Surrogate-model predictions

[surrogate r2SCAN+rVV10] Im-3m Ta(100) on Pm-3n Nb3Au(100): work of interfacial separation = 4.5 J/m²
[surrogate r2SCAN+rVV10] Cu (111)/B13C2 (0001) junction: work of interfacial separation = 3.2 J/m²
[surrogate r2SCAN+rVV10] F-43m GaN(111)A on Pmc21 AlInN2(110) [wurtzite (10-10)]: work of interfacial separation = 2.6 J/m²
[surrogate r2SCAN+rVV10] InGaO3 (0001)/ZrSe2 (0001) junction: work of interfacial separation = 0.2 J/m²
[surrogate r2SCAN+rVV10] P63/mmc Pr(0001) on P-3m1 CaO2H2(0001) (remark: this method failed a lab check: work of separation): work of interfacial separation = 0.8 J/m²
[surrogate r2SCAN+rVV10] Re (0001)–TiSi2 (001) (C49 structure) interface (remark: this method has passed no lab check, and failed one on pairs that react): work of separation (WoS) = 4 J/m²
[surrogate r2SCAN+rVV10] TaAs2 (20-1)/Cu3Sn (001) junction: work of interfacial separation = 1.6 J/m²
[surrogate r2SCAN+rVV10] ErMg (110)/SrTa2O6 (001) junction (remark: this method failed a lab check: work of separation): work of interfacial separation = 2 J/m²
[surrogate r2SCAN+rVV10] ScSi (001)/TaN (10-10) (P-62m) junction: work of interfacial separation = 3.3 J/m²
[surrogate r2SCAN+rVV10] R-3m Sb2Te3(0001) on Fm-3m MgS(100): work of interfacial separation = 0.3 J/m²
[surrogate r2SCAN+rVV10] Ac (110)/Cu3TaSe4 (110) junction (remark: this method failed a lab check: work of separation): work of interfacial separation = 2.1 J/m²
[surrogate r2SCAN+rVV10] Zr5Al3C (0001)/Zr (0001) junction: work of interfacial separation = 3.7 J/m²
[surrogate r2SCAN+rVV10] LuS (100)/Cd (0001) junction: work of interfacial separation = 1.1 J/m²
[surrogate r2SCAN+rVV10] TiIr3 (111)/Tm (0001) junction: work of interfacial separation = 4.4 J/m²
[surrogate r2SCAN+rVV10] Fm-3m CoSi2(110) on P63/mmc Mg(10-10): work of interfacial separation = 2.4 J/m²
[surrogate r2SCAN+rVV10] Fm-3m TaC(100) on P4/mmm K2PdCl4(001) (remark: this method failed a lab check: work of separation): work of interfacial separation = 0.3 J/m²
[surrogate r2SCAN+rVV10] PmPo (100)/Ni2Si (100) junction: work of interfacial separation = 2.2 J/m²
[surrogate r2SCAN+rVV10] TiIr3 (100)/ThN (100) junction: work of interfacial separation = 3.8 J/m²
[surrogate r2SCAN+rVV10] Ti2AlN (0001)/Hf2Ge (101) junction: work of interfacial separation = 3.8 J/m²
[surrogate r2SCAN+rVV10] P6/mmm VB2(10-12) on Pm-3m TaIr3(100): work of interfacial separation = 5.3 J/m²
[surrogate r2SCAN+rVV10] ZrN (100)/InGaSb2 (001) [zincblende (100)] junction (remark: this method failed a lab check: work of separation): work of interfacial separation = 1.4 J/m²
[surrogate r2SCAN+rVV10] Pd2Si (11-21)/Nb3Te4 (10-10) junction: work of interfacial separation = 1.5 J/m²
[surrogate r2SCAN+rVV10] NiB (111)/Ta2C (10-10) junction: work of interfacial separation = 5.8 J/m²
[surrogate r2SCAN+rVV10] La2BiO2 (101)/InGaAs2 (100) [zincblende (110)] junction (remark: this method failed a lab check: work of separation): work of interfacial separation = 0.8 J/m²